Surrogate-model predictions for possibly hypothetical materials (not first-principles results):

According to ML-r²SCAN+rVV10 with HSE06 band edges, Nb2CS2/1L-HfSe2 (remark: this method failed a lab check) has an n-type Schottky barrier of 0.88 eV.